Estimated by a model fitted to DFT

{"compound": "α-Al2O3", "space_group": "R-3c", "system": "Re on Al's site next to S on O's site", "method": "ML-predicted HSE06", "remark": "shallow levels aren't counted", "(-/2-) thermodynamic transition level above the valence band edge [eV]": 7.36}
{"compound": "anatase (TiO2)", "system": "titanium-site potassium adjacent to interstitial beryllium", "method": "ML-predicted HSE06", "remark": "shallow levels aren't counted", "(2+/+) thermodynamic transition level above the valence band edge [eV]": 0.99}
{"compound": "monoclinic HfO2", "space_group": "P21/c, no. 14", "system": "Be_Hf–Zr_Hf pair", "method": "surrogate HSE06", "remark": "shallow levels aren't counted", "(2+/+) thermodynamic transition level above the valence band edge [eV]": 0.17}
{"compound": "ZnO", "system": "Br_O–Sb_Zn pair", "method": "ML-HSE06", "remark": "shallow levels aren't counted", "(2+/+) thermodynamic transition level above the valence band edge [eV]": 2.45}
{"compound": "4H-SiC", "system": "Na_Si–Na_i pair", "method": "ML-predicted HSE06", "remark": "shallow levels aren't counted", "(0/-) thermodynamic transition level above the valence band edge [eV]": 1.06}
{"compound": "β-Ga2O3", "space_group": "C2/m", "system": "Nb on Ga's site next to Ti on Ga's site", "method": "ML-estimated HSE06", "remark": "shallow levels aren't counted", "(3+/2+) thermodynamic transition level above the valence band edge [eV]": 2.48}
{"compound": "AlN", "system": "Sn_Al–Li_i pair", "method": "ML-estimated HSE06", "remark": "shallow levels aren't counted", "(2+/0) thermodynamic transition level above the valence band edge [eV]": 3.71}
{"compound": "zinc-blende aluminum arsenide", "space_group": "F-43m, No. 216", "system": "bromine substitutional on arsenic adjacent to a cadmium substitutional on aluminum", "method": "ML-HSE06", "remark": "shallow levels aren't counted", "(+/0) thermodynamic transition level above the valence band edge [eV]": 1.81}
{"compound": "cubic diamond (C)", "system": "N_C–Be_i pair", "method": "ML-estimated HSE06", "remark": "shallow levels aren't counted", "(+/0) thermodynamic transition level above the valence band edge [eV]": 3.12}
{"compound": "GaN", "system": "C_Ga–Sr_Ga pair", "method": "ML-predicted HSE06", "remark": "shallow levels aren't counted", "(+/0) thermodynamic transition level above the valence band edge [eV]": 0.84}
{"compound": "beta-Si3N4", "space_group": "P63/m, no. 176", "system": "In_Si–Zr_Si pair", "method": "ML-estimated HSE06", "remark": "shallow levels aren't counted", "(2-/3-) thermodynamic transition level above the valence band edge [eV]": 5.43}
{"compound": "zinc-blende Si0.5Ge0.5", "system": "As_Si–F_Si pair, ordered alloy", "method": "surrogate HSE06", "remark": "shallow levels aren't counted", "(0/-) thermodynamic transition level above the valence band edge [eV]": 1.02}
{"compound": "monoclinic ZrO2", "space_group": "P21/c", "system": "In on Zr's site next to interstitial H", "method": "ML-predicted HSE06", "remark": "shallow levels aren't counted", "(+/0) thermodynamic transition level above the valence band edge [eV]": 0.38}
{"compound": "2H-MoS2", "space_group": "P63/mmc, no. 194", "system": "In_Mo–Lu_Mo pair", "method": "estimated HSE06", "remark": "shallow levels aren't counted", "(2-/3-) thermodynamic transition level above the valence band edge [eV]": 0.91}
{"compound": "h-BN", "system": "H_i–K_i pair", "method": "ML-estimated HSE06", "remark": "shallow levels aren't counted", "(2+/0) thermodynamic transition level above the valence band edge [eV]": 1.7}
{"compound": "ordered Hf0.5Zr0.5O2", "space_group": "Pc, no. 7", "system": "Ga_Zr–S_O pair, ordered alloy", "method": "estimated HSE06", "remark": "shallow levels aren't counted", "(-/3-) thermodynamic transition level above the valence band edge [eV]": 5.43}
{"compound": "diamond-cubic Ge", "space_group": "Fd-3m", "system": "As on Ge's site next to Pd on Ge's site", "method": "ML-predicted HSE06", "remark": "shallow levels aren't counted", "(+/0) thermodynamic transition level above the valence band edge [eV]": 0.19}
{"compound": "low quartz (SiO2)", "system": "Nb_Si–K_i pair", "method": "ML-estimated HSE06", "remark": "shallow levels aren't counted", "(0/-) thermodynamic transition level above the valence band edge [eV]": 7.33}
{"compound": "bixbyite In2O3", "space_group": "Ia-3, no. 206", "system": "Nb_In–Zn_In pair", "method": "ML-predicted HSE06", "remark": "shallow levels aren't counted", "(2+/+) thermodynamic transition level above the valence band edge [eV]": 0.19}
{"compound": "GaAs", "system": "Cu_Ga–Zr_Ga pair", "method": "ML-HSE06", "remark": "shallow levels aren't counted", "(0/-) thermodynamic transition level above the valence band edge [eV]": 0.23}
{"compound": "MgO", "system": "Ba_Mg–V_O pair", "method": "surrogate HSE06", "remark": "shallow levels aren't counted", "(2+/+) thermodynamic transition level above the valence band edge [eV]": 2.93}
{"compound": "tetragonal rutile SnO2", "system": "defect pair of a Na-on-Sn substitution and a vanadium interstitial", "method": "surrogate HSE06", "remark": "shallow levels aren't counted", "(2+/+) thermodynamic transition level above the valence band edge [eV]": 0.19}
{"compound": "rhombohedral LaAlO3", "space_group": "R-3c, no. 167", "system": "Ag_Al–H_i pair", "method": "ML-predicted HSE06", "remark": "shallow levels aren't counted", "(+/0) thermodynamic transition level above the valence band edge [eV]": 0.78}
{"compound": "zircon-type HfSiO4", "system": "Be_Si–Ga_Hf pair", "method": "estimated HSE06", "remark": "shallow levels aren't counted", "(0/-) thermodynamic transition level above the valence band edge [eV]": 1.15}